According to ML-r2SCAN shifted to the HSE06 gap, Bi3TcO8 (P21/c) has a predicted blueshift of the absorption onset from the bandgap of 0.120 eV.
According to ML-r2SCAN meta-GGA, LaCu2Ge2 (P-3m1) has a longitudinal elastic wave velocity (vl) of 4.63 km/s.